Calculated results with some random noise added

Within approximate hybrid DFT (HSE06), the Nb$_\text{Hf}$–V$_\text{Hf}$ center in monoclinic hafnium oxide (remark: Nb_Hf–v_Hf(-4) may not be converged; Nb_Hf–v_Hf(-5) may not be converged; Nb_Hf–v_Hf can rearrange into a lower defect; at or just beyond a band edge in HSE06) is found to have a transition level above valence band (-4/-5) of 5.39 eV.